formula & space group & case & functional & specific surface energy [J m⁻²] \\
\hline
Ir$_6$NbZr & No. 123 & (201) facet & ML-r2SCAN meta-GGA & 3.0 \\